ML-r2SCAN+rVV10 predicts that the Ti3As2 homobilayer (remark: this method failed a lab check) has a work of separation W_sep of 0.427 J/m2. ML-r2SCAN+rVV10 gives the Au2LiF12 homobilayer (remark: this method failed a lab check) a work of separation W_sep of 0.285 J/m2. ML-r2SCAN+rVV10 gives the BiSeI homobilayer (remark: this method failed a lab check) a work of separation W_sep of 0.235 J/m2. ML-r2SCAN+rVV10 gives the Mo2AsS2 homobilayer (remark: this method failed a lab check) a work of separation W_sep of 0.383 J/m2. ML-r2SCAN+rVV10 predicts that the TaFeTe3 homobilayer (remark: this method failed a lab check) has a work of separation W_sep of 0.334 J/m2. ML-r2SCAN+rVV10 predicts that the VOBr2 homobilayer (remark: this method failed a lab check) has a work of separation W_sep of 0.235 J/m2. ML-r2SCAN+rVV10 predicts that bilayer LuSe3 (remark: this method failed a lab check) has a work of separation W_sep of 0.385 J/m2. ML-r2SCAN+rVV10 predicts that bilayer NiPS3 (remark: this method failed a lab check) has a work of separation W_sep of 0.276 J/m2. ML-r2SCAN+rVV10 predicts that the Ag2WS4 homobilayer (remark: this method failed a lab check) has a work of separation W_sep of 0.232 J/m2. ML-r2SCAN+rVV10 gives the PdS2 homobilayer (remark: this method failed a lab check) a work of separation W_sep of 0.400 J/m2. ML-r2SCAN+rVV10 gives the NbRuTe4 homobilayer (remark: this method failed a lab check) a work of separation W_sep of 0.372 J/m2. ML-r2SCAN+rVV10 predicts that the As2TeO6 homobilayer (remark: this method failed a lab check) has a work of separation W_sep of 0.422 J/m2. ML-r2SCAN+rVV10 gives bilayer CuAlP2Se6 (remark: this method failed a lab check) a work of separation W_sep of 0.270 J/m2. ML-r2SCAN+rVV10 predicts that the Bi3Se4 homobilayer (remark: this method failed a lab check) has a work of separation W_sep of 0.315 J/m2. ML-r2SCAN+rVV10 predicts that the ZrGeTe4 homobilayer (remark: this method failed a lab check) has a work of separation W_sep of 0.347 J/m2. ML-r2SCAN+rVV10 gives the TiMnSe homobilayer (remark: this method failed a lab check) a work of separation W_sep of 0.417 J/m2. ML-r2SCAN+rVV10 gives the NbTe2Br2 homobilayer (remark: this method failed a lab check) a work of separation W_sep of 0.239 J/m2. ML-r2SCAN+rVV10 predicts that bilayer PtSeO (remark: this method failed a lab check) has a work of separation W_sep of 0.361 J/m2. ML-r2SCAN+rVV10 gives bilayer Pd2AsI2 (remark: this method failed a lab check) a work of separation W_sep of 0.323 J/m2. ML-r2SCAN+rVV10 gives the RuVSe4 homobilayer (remark: this method failed a lab check) a work of separation W_sep of 0.379 J/m2. ML-r2SCAN+rVV10 predicts that the BaSnF4 homobilayer (remark: this method failed a lab check) has a work of separation W_sep of 0.322 J/m2. ML-r2SCAN+rVV10 gives bilayer Fe2Te5 (remark: this method failed a lab check) a work of separation W_sep of 0.424 J/m2. ML-r2SCAN+rVV10 gives the CuC3NH4I homobilayer (remark: this method failed a lab check) a work of separation W_sep of 0.224 J/m2. ML-r2SCAN+rVV10 gives the TaS3 homobilayer (remark: this method failed a lab check) a work of separation W_sep of 0.345 J/m2.